* Zr8Sc4In3Bi (P4/mmm, tetragonal): ML-DFT (r2SCAN) universal anisotropic index 1.07
* Rb2CdHgCl6 (R-3): ML-r2SCAN+rVV10 predicted min. direct gap (incl. SOC) 2.12 eV
* Yb3Fe5O12 (Ia-3d, cubic): ML-r2SCAN shifted to the HSE06 gap coefficient of direct absorption for 589 nm light 0.0 per μm
* Y2AlSb (Amm2, orthorhombic): ML-r2SCAN+rVV10 absorptive part of the interband relative permittivity at 1 eV 15.3
* In3BiSb3Te10 (P3m1, trigonal): ML-r2SCAN+rVV10 D(EF) 0.292 per eV per atom
* NiPdCu6 (P4/mmm, tetragonal): ML-DFT (r2SCAN) highest plasma frequency ωp in any direction 6.43 eV
* Sc6RhAl5 (Cmmm, orthorhombic): ML-DFT (r2SCAN) volume-normalised absorption cross-section of a small spherical particle in water over 700–1350 nm 3.94 μm²/μm³
* BaSe (Fm-3m, cubic): ML-r2SCAN+rVV10 and r2SCAN valence-band Fröhlich constant 2.69
* Sn2O3 (R-3, rhombohedral): ML-r2SCAN shifted to the HSE06 gap ordinary-ray index of refraction at a wavelength of 589 nm 2.22
* CaSnO3 (R-3, rhombohedral), B(Sn), Δμ at the growth limit of lowest defect ΔHf: ML-r2SCAN with HSE06 band edges (remark: further charges may be stable) formation energy at the VBM for charge state -1 4.55 eV
* ScAgSe2 (P212121): ML-DFT (r2SCAN) electron polaron binding energy 55 meV
* CsYTe2 (R-3m, rhombohedral): ML-r2SCAN+rVV10 shifted to the HSE06 gap ideal solar cell efficiency η (thickness L = 0.5 μm, direct absorption) 4.0 %